S$_5$Sr$_4$Te$_2$Y$_2$ (100) [P4/mbm] was studied in ML-r2SCAN, where its surface formation energy equals 0.58 J/m^2.
CuI$_4$La [C2/c] was studied in ML-r²SCAN+rVV10, where its formation energy from the elements equals -1.19 eV/atom.
Within ML-r2SCAN, Ho$_2$O$_4$SiTe [Pbcm] is found to have a B$_0$ of 122 GPa.
CaMnSrTe$_3$ [Cmcm] was studied in ML-r²SCAN+rVV10 (remark: without LO-TO splitting), where its ω$_{max}$(Γ) equals 216 cm-1.